Predictions of a model fitted to DFT (not first-principles results).

[ML-r²SCAN+rVV10] ordered Sb2Se1.5S1.5 (space group #26), S_Se–Se_S double antisite, charge: 0: formation energy of a close antisite pair = -0.03 eV
[ML-r²SCAN+U and HSE06] MnSnGeO6 (space group #102): high-frequency dielectric constant = 5.15
[ML-DFT (r2SCAN)] KFeNp2P4 (space group #63): predicted VBM–CBM gap = 0.00 eV
[ML-r²SCAN+rVV10] Sm2O2S (space group #139): mean κ_lat at room temperature with no phonon–isotope scattering (r2SCAN phonon BTE) = 9.3 W m-1 K-1
[ML-r²SCAN+rVV10] Ba6Er2LuCl21 (space group #82): formation energy per atom = -2.87 eV per atom
[ML-hybrid DFT (HSE06)] Ca2NbAl9Fe4Ag2 (space group #139): predicted VBM–CBM gap = 0.00 eV
[ML-DFT (r2SCAN)] K on Ga2AsP(001): interfacial energy γ = -0.11 J/m2
[ML-r²SCAN+rVV10] FrPaCl6 (space group #166): effective hole mass = 2.48 m₀